Surrogate-model predictions

## silicon, 1NN complex of the Co interstitial with Co at an interstitial site
ML-predicted HSE06 results
remark: shallow levels aren't counted
thermodynamic charge transition level (+2/+1) from the valence band: 0.64 eV

## zinc-blende GaAs, Cu_i defect and N occupying one As site on neighbouring sites
ML-estimated HSE06 results
remark: shallow levels aren't counted
ε(+1/-1) above the valence band maximum: 1.14 eV

## wurtzite ZnO, Y on Zn's site next to interstitial Fe
ML-estimated HSE06 results
remark: shallow levels aren't counted
transition level above valence band (+3/+2): 0.76 eV

## α-Al$_2$O$_3$, vanadium interstitial neighboring a F interstitial
estimated DFT-HSE06 results
remark: shallow levels aren't counted
charge-state transition level (2−/1−) referenced to the VBM: 7.73 eV

## 4H-SiC, nearest-neighbour configuration of a vacant Si site and substitutional Nb on the Si site
ML-estimated HSE06 results
remark: shallow levels aren't counted
thermodynamic charge transition level (+1/0) from the valence band: 0.3 eV

## monoclinic HfO2, 1NN complex of N on the O sublattice with Sn on the Hf sublattice
ML-estimated HSE06 results
remark: shallow levels aren't counted
+5/+4 charge-state transition energy above the VBM: 0.57 eV

## monoclinic ZrO2, first-neighbour pair formed by Be occupying one Zr site and the Cd_Zr substitutional defect
ML-estimated HSE06 results
remark: shallow levels aren't counted
-1/-2 charge-state transition energy above the VBM: 1.51 eV

## BN (space group F-43m), substitutional carbon on the nitrogen sublattice next to interstitial lithium
ML-HSE06 results
remark: shallow levels aren't counted
transition level above valence band (+1/0): 0.24 eV